ML-DFT-HSE06 predicts that Zn₂LaF₄ (space group C2/m) has an estimated bandgap of 0.00 eV.